Machine-learning estimates for possibly hypothetical materials:

* glassy Se34Sb26As23Ti17: ML-r2SCAN with HSE06's shift (remark: a learned potential made the glass; this method failed a lab check) predicted Tauc gap 1.09 eV
* trigonal La2SO6 [P-3m1]: ML-r2SCAN+U predicted band gap 4.80 eV
* Ru3W electrode on a-Al2O3: ML-DFT (r2SCAN) (remark: a learned potential made the glass) unrelaxed work of separation 1.74 J/m²
* ScPO4 [I41/amd], Mg on Sc's site: ML-DD-RSH-CAM (remark: further charges may be stable) transition level above valence band (0/-1) 1.76 eV
* Ta2Ag2Sn3B4O17 [P-1], (110) surface, from the bulk band edges: ML-DFT (r2SCAN) ionization energy 5.96 eV
* monoclinic Sr3W2O9 (strontium tungsten oxide) [P2_1/m]: ML-hybrid DFT (HSE06) static dielectric constant 37.2
* triclinic Li2TiS3 (lithium titanium sulfide) [P-1], (100) surface: an ML model of the study of adsorption in HSE06 (starting from r2SCAN's structures) adsorption energy of H by HSE06 0.33 eV
* monoclinic SnVSi2O7 [C2]: ML-r2SCAN+U electron effective mass 0.58 electron masses